Estimated by a model fitted to DFT

formula	method	remark	work of separation [J/m²]
Li(110) (Im-3m) on a NiMnSb(110) (F-43m) substrate	ML-r²SCAN+rVV10	-	1.86
Pt3Sn(111)/LaScO3(010) (orthorhombic perovskite structure) stack	ML-r²SCAN+rVV10	this method failed a lab check: a work of adhesion's change between two substrates	1.49